Approximate values: calculated results with some random noise added.

The energy to move the impurity from the Si0.75Ge0.25 interior to the silicon interior for the Si/Si0.75Ge0.25(001) heterostructure with Tl replacing an interfacial Ge or Si atom (1.66 × 10¹⁴ atoms per square centimeter) (remark: the alloy is an ordered stand-in), according to approximate DFT-r2SCAN, is 0.05 eV.
Approximate r2SCAN with HSE06 band edges electron injection barrier for the YGa2/α-Ga2O3(0001) contact (remark: this method failed its lab check): about -0.39 eV.
Result for a Ta–C defect pair (Ta(Hf)–C(O)) in Hf1 O2 (No. 29), approximate PBE0 level, binding energy of the complex for C(O) (q = +2) + Ta(Hf) (q = +1) -> (C(O)-Ta(Hf)) (q = +3) (positive means attraction): 0.6 eV.
[approximate DFT-HSE06] The (+2/+1) CTL below the CBM for a N–Ca defect pair (N(O)–Ca(Y)) in bixbyite Y2O3 is 3.3 eV.
For reference, the approximate DFT-r2SCAN energy of segregation from the silicon interior to the interface for magnesium occupying Ge or Si lattice sites at the interface of Si0.75Ge0.25 on (001)-oriented silicon (1.69 × 10¹⁴ atoms per square centimeter) (remark: the alloy is an ordered stand-in) is -0.22 eV.
Turning to substitutional Se on the As or P site at the In0.5Ga0.5P/GaAs(001) heterointerface (1.56 × 10¹⁴ atoms per square centimeter), the approximate DFT-r2SCAN interface segregation energy with respect to a bulk-like site in In0.5Ga0.5P amounts to about 0.0 eV.
